Approximate values: calculated results with some random noise added.

The approximate r2SCAN meta-GGA functional places the vacancy formation energy for vacancy-assisted diffusion of substitutional cobalt on copper sites in fcc Cu at about 1.2 eV.
For vacancy-assisted diffusion of substitutional tungsten on rhodium sites in fcc Rh, approximate r2SCAN meta-GGA gives the vacancy formation energy as 1.98 eV.
Modelling Cr migration by the vacancy mechanism in W (Im-3m, bcc, on W's site, paired with a vacancy of W) (remark: The final single points moved r2SCAN's barrier by +0.25 eV, so it depends on the k-points, or on which electronic state a run finds) with approximate r2SCAN meta-GGA, one finds that the vacancy formation energy is 3.20 eV.
Evaluating the vacancy formation energy for W migration by the vacancy mechanism in Au (Fm-3m, fcc, on Au's site, paired with a vacancy of Au) with approximate r2SCAN meta-GGA gives 0.2 eV.
For vacancy-assisted diffusion of substitutional molybdenum on tungsten sites in bcc W, the approximate r2SCAN meta-GGA vacancy formation energy is 3.94 eV.
With exchange and correlation described by approximate r2SCAN meta-GGA, the vacancy formation energy for vacancy-assisted diffusion of substitutional copper on tantalum sites in bcc Ta is 3.2 eV.
Modelling vacancy-assisted diffusion of substitutional tin on gold sites in fcc Au with approximate r2SCAN meta-GGA, one finds that the vacancy formation energy is about 0.8 eV.
The vacancy formation energy that approximate r2SCAN meta-GGA assigns to vacancy-assisted diffusion of substitutional silver on niobium sites in bcc Nb is 3.21 eV.
The approximate r2SCAN meta-GGA vacancy formation energy for vacancy-assisted diffusion of substitutional titanium on silver sites in fcc Ag is about 1.32 eV.
In this work, the vacancy formation energy for vacancy-assisted diffusion of substitutional tungsten on platinum sites in fcc Pt at the approximate r2SCAN meta-GGA level is about 0.63 eV.
For vacancy-assisted diffusion of substitutional tungsten on copper sites in fcc Cu, we find the approximate r2SCAN meta-GGA vacancy formation energy to be about 1.16 eV.
We consider vacancy-assisted diffusion of substitutional niobium on platinum sites in fcc Pt (remark: The lowest form has the vacancy as far from the guest as the definition allows, so they may repel, and be kept together only by the definition), for which the approximate r2SCAN meta-GGA vacancy formation energy is about 0.44 eV.
Modelling vacancy-assisted diffusion of substitutional magnesium on tantalum sites in bcc Ta with approximate r2SCAN meta-GGA, one finds that the vacancy formation energy is 3.38 eV.
We report the approximate r2SCAN meta-GGA vacancy formation energy for vacancy-assisted diffusion of substitutional molybdenum on rhodium sites in fcc Rh as about 1.83 eV.
The vacancy formation energy that approximate r2SCAN meta-GGA assigns to Ga migration by the vacancy mechanism in Cu (Fm-3m, fcc, on Cu's site, paired with a vacancy of Cu) is 1.36 eV.
The predicted vacancy formation energy for vacancy-assisted diffusion of substitutional zirconium on ruthenium sites in hcp Ru, using approximate r2SCAN meta-GGA, is 2.6 eV.
The approximate r2SCAN meta-GGA number for the vacancy formation energy of vacancy-assisted diffusion of substitutional molybdenum on tungsten sites in bcc W is about 3.5 eV.
For Sn migration by the vacancy mechanism in Ta (Im-3m, bcc, on Ta's site, paired with a vacancy of Ta), the vacancy formation energy at the approximate r2SCAN meta-GGA level of theory is 3.24 eV.
